Machine-learning estimates, not calculations

Crystal & Space group & System & Functional & Remark & Result \\
\hline
4H-silicon carbide & P6$_3$mc & $\mathrm{Ag_{C}}$-$\mathrm{Ga_{Si}}$ associate & estimated DFT-HSE06 & shallow levels aren't counted & (−1/−2) level relative to the valence band maximum 2.1 eV \\
α-aluminium oxide & R$\bar{3}$c & $\mathrm{Sn_{Al}}$-$\mathrm{O_{i}}$ associate & ML-estimated DFT-HSE06 & shallow levels aren't counted & (+2/+1) level relative to the valence band maximum 0.89 eV \\
monoclinic hafnium dioxide & P2$_1$/c & $\mathrm{B_{Hf}}$-$\mathrm{V_{Hf}}$ associate & ML-DFT-HSE06 & shallow levels aren't counted & (0/−1) level relative to the valence band maximum 1.29 eV \\